Estimates, from a fitted model

Columns: ML-estimated Debye characteristic temperature [K]; ML-estimated melting point T_m [K]; ML-estimated formation enthalpy [eV atom⁻¹]
Ru0.08Al3.92C3, 780 2131 -0.31
Pt₀.₉₉₅W₀.₀₀₅Si₂, 360 1457 -0.44
Sn₁₂Pt₇, 200 1205 -0.52
Ba₀.₄₂Fe₄Bi₅Sn₇, 200 877 -0.06
TbRhAs5, 310 1405 -0.68
Zn₂Ge, 320 789 -0.04
NaGdSe₂, 230 1669 -1.90
CeTi₂Ge₂, 330 1961 -0.76